Machine-learning estimates for possibly hypothetical materials:

ML-r2SCAN+U gives F4 Ni1 Rb2 (I4/mmm, #139) (absolute temperature 300 K) a phonon thermal conductivity for a grain size of 100 nm of 2.2 W m⁻¹ K⁻¹.